Estimates, from a fitted model

For each compound: ML-estimated shear wave velocity [km/s]; ML-estimated melting temperature [kelvin]; ML-estimated thermal conductivity κ [W m⁻¹ K⁻¹]; ML-estimated bulk modulus [GPa]; ML-estimated Vickers hardness [GPa]
CoGeMo₂P₆, 4.35 1500 8.0 176 11.2
Ag2Se0.91S0.09, 1.19 1100 0.258 63 0.376
Ti₀.₉₂Hf₀.₀₈C, 5.8 3200 34.9 242 28.9
Ag₂Ga₀.₀₁Ge₀.₉₉S₃, 1.74 970 0.263 53 1.73
Cs₅GeSb₃, 1.19 840 0.52 14.1 1.08
Cr3Ti2Mo8, 3.04 2100 45.2 227 6.9
AsHfNi, 2.48 1900 7.2 157 6.0
Ba₀.₉₂Ni₄Sb₆.₈₁Sn₅.₁₉, 2.44 1100 16.2 86 5.2
InCuSb2, 1.75 720 24.5 54 2.35
Ti0.8Cu0.2, 2.97 1300 15.7 114 3.27
HfN₀.₄₆₇₅Sb₀.₄₆₇₅, 2.36 2300 14.0 153 6.9
C₇Cl₂GdS₉, 1.78 640 1.96 15.2 1.52
NNiTa (space group Pnma, orthorhombic), 3.11 1900 15.2 273 12.7
Al₄Ce₃Ge₄ (space group Immm, orthorhombic), 2.85 1600 3.80 81 4.39
Pr2Ni2W, 1.61 1200 8.4 81 4.01
Ag₂CoO₈Se₂ (space group P2₁/c, monoclinic), 1.88 840 1.30 56 2.58